Compound; Space group; Case; Functional; Remark; Result
Sr3Co2O4Cl2; I4/mmm; -; ML-r²SCAN+U; -; electron density of states mass 4.7 m_e
Y6Mg22Zr; R3m; -; ML-r2SCAN meta-GGA; -; density 2.67 g/cm³
amorphous Al71Ga23Cu6 oxide; -; -; ML-r²SCAN+rVV10; a learned potential made the glass; mean bond length 1.840 Å
MgGa2GeN4; I-42m; -; ML-r2SCAN meta-GGA; -; vibrational free energy (1000 K) -155 meV/atom
Sr2Au3AgAl4; P-4m2; -; ML-r2SCAN meta-GGA; -; interband ε2 (3 eV) 5.18
Fe4N(110) [Pm-3m] deposited on WC(11-20) [P-6m2], lattice match 2; -; -; ML-r²SCAN+rVV10; -; contact potential -0.80 eV
MgHfPtCa; Pmmm; -; ML-r2SCAN meta-GGA; -; reflectance (650 nm) 56.5 %
K2SnSi3O9; P63/m; at 300 K; ML-r2SCAN meta-GGA; -; frequency below which heat is carried (90%) 274 cm-1
ScW6As3S6; C2/m; -; ML-r2SCAN meta-GGA; -; width of hyperbolic range 0.096 eV
Y3Zr2Sc3In12Cu4; R-3m; -; ML-r2SCAN meta-GGA; -; transverse sound speed 2.53 km/s
TlY3HfZrO9; P21/m; -; ML-DFT (PBEsol); -; Young's modulus 122 GPa
La4N2Te3; C2/m; -; ML-r²SCAN+rVV10 shifted to the HSE06 gap; -; efficiency of an ideal solar cell 0.5 μm thick by direct absorption 20.0 %
Sc3RuZn8; R3m; -; ML-r2SCAN meta-GGA; -; states at Fermi level 0.442 per eV per atom
Gd3Ga13Cu4Pt6; C2/m; -; ML-r2SCAN meta-GGA; -; mean sound speed 2.45 km/s
Mg3TeSeS; P1; -; ML-r²SCAN+rVV10 and r²SCAN; -; electron polaron mass 0.266 m_e
Ba2Sr10Mn3Bi4Sb6; Pnma; -; ML-r²SCAN+rVV10; -; electron density of states mass 2.10 m_e
W5Al; C2/m; -; ML-r2SCAN meta-GGA; -; transverse sound speed 2.82 km/s
Er2S3; Pbcn; at 300 K; ML-r2SCAN meta-GGA; -; heat capacity weighted anharmonic linewidth percent of frequency 1.68
RbNbS2; P-6m2; -; ML-r²SCAN+rVV10; -; distance to the next conduction band 0.44 eV
Pd3Sn(100) [Pm-3m]/BAs(110) [F-43m] contact; -; -; ML-r²SCAN+rVV10 with HSE06 band edges; this method failed a lab check; hole barrier 0.41 eV
GaSnTe4Pt3; P-42m; -; ML-r²SCAN+rVV10; -; cohesive energy 4.25 eV/atom
ZrPu2O6; C2/c; (131) surface, from the bulk band edges; ML-r2SCAN meta-GGA; -; electron affinity 4.43 eV
NaGaBi2; C2/c; -; ML-r²SCAN+rVV10; -; cohesive energy with spin-orbit coupling 2.21 eV/atom
BaYTe2F; P4/mmm; -; ML-r²SCAN+rVV10 and r²SCAN; -; hole polaron binding 39 meV